Surrogate-model predictions

{"compound": "monoclinic HfO2", "space_group": "P21/c", "system": "interstitial C next to interstitial Li", "method": "ML-predicted HSE06", "binding energy associated with C_i(-2) + Li_i(+1) → C_i–Li_i(-1) [eV]": 1.14}